Estimates for ideal, clean interfaces

[ML-r2SCAN+rVV10] hexagonal ZrNi3(0001) on top of α-B6O(10-11) (remark: this method failed a lab check: work of separation): interfacial work of separation = 3.92 J/m²
[ML-r2SCAN+rVV10] cubic Cu3Au(111) on top of cubic Ir(111): interfacial work of separation = 4.27 J/m²
[ML-r2SCAN+rVV10] hexagonal TiSe(10-10) on top of B2 ErMg(100): interfacial work of separation = 2 J/m²
[ML-r2SCAN+rVV10] Fd-3m YNi2(110) on F-43m NbFeSb(110) (remark: this method failed a lab check: work of separation): interfacial work of separation = 3.23 J/m²
[ML-r2SCAN+rVV10] hexagonal CuS(0001) on top of hexagonal Ti2AlC(0001): interfacial work of separation = 5.33 J/m²
[ML-r2SCAN+rVV10] trigonal ZrSe2(0001) on top of tetragonal CuAlS2(110): interfacial work of separation = 0.22 J/m²
[ML-r2SCAN+rVV10] orthorhombic W2C(010) on top of hexagonal WB2(0001): interfacial work of separation = 5.95 J/m²
[ML-r2SCAN+rVV10] P6/mmm NbB2(10-11) on P-3m1 BaMg2As2(0001) (remark: this method failed a lab check: work of separation): interfacial work of separation = 1.25 J/m²